Estimates for ideal, clean interfaces

Ge (110) covered by CaNb2O6 (100)
functional: ML-r2SCAN+rVV10
interface separation energy: 0.52 J m-2